Calculated results with some random noise added

Compound & Case & Method & Result \\
\hline
4H-silicon carbide & (V$_{\mathrm{C}}$ + V$_{\mathrm{Si}}$) complex & approximate HSE & transition level ε(0/+1) measured from the VBM 1.15 eV \\
monoclinic hafnium dioxide & (N$_{\mathrm{O}}$ + N$_{\mathrm{O}}$) complex & approximate HSE & transition level ε(+3/+4) measured from the VBM 1.59 eV \\